Learned estimates of DFT results for materials that may not exist (not simulated directly).

With ML-PBEsol+U, we obtain for Ca10V4O17(PO4)2 in P1 a static εr of 12.
With an ML model of a dielectric-dependent hybrid with spin–orbit coupling, we obtain for the interface of Ca₀.₅Sr₀.₅HfO₃ with SrSnO₃, pseudomorphic on LaScO₃(001) (remark: this method failed a lab check) a valence-band offset (Sr₀.₅Ca₀.₅HfO₃ minus SrSnO₃) of 0.1 eV.
Calculations on the (116) surface of MgNb3Ru4 in I4/mmm with ML-DFT-r2SCAN yield a workfunction of 4.1 eV.
With ML-r2SCAN+rVV10, we obtain for melt-quenched amorphous B₀.₆C₀.₁₉N₀.₁₃H₀.₀₈ (2.137 g/cm3) (remark: a learned potential made the glass) an E-modulus of 235 GPa.